Output of a DFT surrogate for real and hypothetical materials

We ran ML-r2SCAN+U+rVV10 on rhombohedral NiV2Cl6 (nickel vanadium chloride) (R-3) and found that its hole eff. mass is 12.3 m₀.

We ran ML-r2SCAN+rVV10 on Cs2AgCl3 (Pnma) and found that its hole eff. mass is 7.3 m₀.

We ran ML-r2SCAN+rVV10 on Sn19H12O2S (P-1) and found that its hole eff. mass is 0.70 m₀.

We ran ML-r2SCAN+rVV10 on C8H9N3O3 (P21) and found that its hole eff. mass is 8.1 m₀.